Surrogate-model predictions

monoclinic hafnia (P2<sub>1</sub>/c), pair made of I replacing O and La replacing Hf (IO–LaHf) | estimated HSE | binding energy (positive if they attract) (Fermi level at the conduction band's bottom) 0.56 eV